Properties predicted by machine learning for known or invented materials

Within ML-RPBE, the (100) surface of Ba4CoTe3 (I4/mmm) is found to have an adsorption energy of N by RPBE of -0.19 eV.
Within ML-RPBE, the (20-21) facet of hexagonal W2Fe3Al (No. 194) is found to have an adsorption energy of O by RPBE of -1.48 eV.